NiCrF5 [Immm]
functional: ML-HSE06
estimated band gap: 4.9 eV

PaLuBa2O6 [Fm-3m]
functional: ML-GW (G₀W₀@r2SCAN)
estimated band gap: 6.0 eV

ZrSc2YbS6 [C2/m]
functional: ML-HSE06
estimated band gap: 1.0 eV

TlNi15AlSi7O32 [R3m]
functional: ML-HSE06
estimated band gap: 3.6 eV

Nb3Li5Ge4B4O24 [P2_1/m]
functional: ML-HSE06
estimated band gap: 4.9 eV

Mn2Te2O9 [P2/c]
functional: ML-HSE06
estimated band gap: 2.0 eV

CoDy2LaCl4O4 [Pmn2_1]
functional: ML-HSE06
remark: 4f levels left out
estimated band gap: 3.4 eV

CdAl2NaSiP11 [I-42m]
functional: ML-HSE06
estimated band gap: 2.1 eV

HfY2S4 [Cmmm]
functional: ML-HSE06
estimated band gap: 0.0 eV

V7TiSc2Te16 [I-43m]
functional: ML-HSE06
estimated band gap: 0.1 eV

YZnPdAl [F-43m]
functional: ML-HSE06
estimated band gap: 0.0 eV

Ag3AsSe3 [R3c]
functional: ML-DD-RSH-CAM with spin-orbit coupling
estimated band gap: 1.6 eV